This document contains no calculations or measurements, only machine-learned estimates of what each named method would give. Some random noise has been added.

The short answer is that the estimated HSE06 binding energy (positive if they attract) (between neutral defects) for a complex of B on the Ge site and S in an interstitial position in zinc blende Si$_{0.5}$Ge$_{0.5}$ (an ordered alloy) is 1.0 eV.
Estimated r2SCAN segregation energy (negative when the best interface site is more stable than a site inside the semiconductor) for the Li_i defect at the interface that Si(100) forms with BaSi₆ (remark: an idealized interface): -0.8 eV.
For a system consisting of an interstitial lithium atom where HfGe meets SiGe(100) (remark: an idealized interface), the estimated r2SCAN segregation energy (negative when the best interface site is more stable than a site inside the semiconductor) is -0.84 eV.
If you need the interfacial segregation energy (energy at the preferred interface site, taking the semiconductor interior as zero) for a substitutional bismuth atom at the buried interface of Mg-covered Si(100) (remark: an idealized interface), estimated r2SCAN gives -1.2 eV.
Note on $\mathrm{P_{Te}}$-$\mathrm{Li_{i}}$ in CdTe: binding energy E$_b$ (energy released on pairing) for neutral pair from neutral constituents with estimated HSE06 is about 1.9 eV.
Question: For a nearest-neighbor Be$_\text{Si}$–H$_\text{i}$ pair in beta-Si$_3$N$_4$, what is the E$_b$ for neutral pair from neutral constituents (> 0 is attractive) in estimated HSE06? Answer: 4.7 eV.
Modelling La on Sn's site next to interstitial Cu in rutile SnO2 (P42/mnm) with estimated HSE06, one finds that the association energy (neutral pair from neutral constituents, positive means attraction) is 2.6 eV.
The table lists the estimated r2SCAN interfacial segregation energy for substitutional bismuth on the Ge site at the junction of In and Ge(110) (remark: an idealized interface) as -1.7 eV.
The estimated HSE06 prediction for the binding energy (positive if they attract) (between neutral defects) of the Zn_Si-Hf_i complex in diamond cubic elemental silicon (Fd-3m, #227) is 2.3 eV.
